A fitted model's guesses for known or invented materials (not first-principles results)

Calculations on ZrSc2PtO6 [Cm] with ML-hybrid DFT (HSE06) yield a predicted E_g of 3.06 eV.

Calculations on Yb2BiInS6 [P2_1/m] with ML-hybrid DFT (HSE06) yield a predicted E_g of 1.56 eV.

Calculations on SnI4 [Pa-3] with ML-HSE06+D3 yield a predicted E_g of 2.35 eV.

Calculations on KErSe2 [R-3m] with ML-GW (G₀W₀@r2SCAN) (remark: 4f levels left out) yield a predicted E_g of 3.62 eV.

With ML-hybrid DFT (HSE06), we obtain for AsCS3 [Ima2] a predicted E_g of 2.41 eV.

With ML-hybrid DFT (HSE06), we obtain for CuMg4Bi9Si9O36 [P2] a predicted E_g of 2.77 eV.

With ML-hybrid DFT (HSE06), we obtain for ZnSrSb [C2/m] a predicted E_g of 0.43 eV.

With ML-hybrid DFT (HSE06), we obtain for CrAu2PtO6 [P2_1/c] a predicted E_g of 0.15 eV.